Values estimated by a neural network for materials that may not exist

Formula  Symmetry  Case  Functional  Remark  Result
TlBa2BiTi4O12  Amm2, #38  (011) surface plane, from the bulk band edges  ML-r2SCAN  -  ionization potential (IP) 5.24 eV
KNb(PO4)2  C2/c, #15  (20-1) surface plane  ML-r2SCAN  -  ionization potential (IP) 7.33 eV
Ta3Ni3Te4  P-62m, #189  -  ML-r2SCAN  -  estimated energy band gap 0.00 eV
CsCdIBr2  P4/mmm, #123  (211) surface plane  ML-r2SCAN  -  ionization potential (IP) 6.49 eV
cubic RuAl(100)/cubic AgSbF6(100) interface  -  -  ML-r2SCAN+rVV10 with HSE06 band edges  this method failed a lab check  φBn 0.19 eV
SrYZn4  P6_3/mmc, #194  -  ML-r2SCAN  -  bulk modulus B0 55 GPa
KBeAs  P6_3/mmc, #194  As vacancy  ML-r2SCAN with HSE06 band edges  further charges may be stable  (0/-1) charge transition level above the VBM 1.93 eV
Ti2NbH7  P-3m1, #164  -  ML-r2SCAN  -  ρ(300 K) 32.3 uOhm cm
B3GaSb4  P-43m, #215  (100) surface plane  an ML model of the study of adsorption in HSE06 (starting from r2SCAN's structures)  -  sulfur adsorption energy calculated with the HSE06 hybrid functional -1.09 eV
SiGe(001) contacted by TaAl3  -  -  ML-r2SCAN with HSE06 band edges  this method failed a lab check  φBn 0.55 eV
Li10N3At  P-6m2, #187  -  ML-r2SCAN and PBEsol+U  -  static εr 13.5
Ti2Sb2W3  C2/m, #12  (20-1) surface plane  an ML model of the study of adsorption in HSE06+D4 (starting from r2SCAN's structures)  -  HSE06-D4 adsorption energy of CO -2.03 eV
Ca2TaN3  Cmce  -  ML-r2SCAN  -  me* 0.69 m_e
Pt40Ir15Al  P1, #1  -  ML-r2SCAN  -  bulk modulus B0 290 GPa
c-BN(001) contacted by NiGa  -  -  ML-r2SCAN  -  specific interfacial energy 4.42 J m⁻²
K8H3Cl4F  C2/c, #15  -  ML-r2SCAN+rVV10  -  bulk modulus B0 19.5 GPa